Machine-learning estimates, not calculations

o-HfO2 (Pca21), Ba on Hf's site next to interstitial Li by ML-HSE06 (remark: shallow levels aren't counted) -> +1/-1 level, VBM-referenced 1.36 eV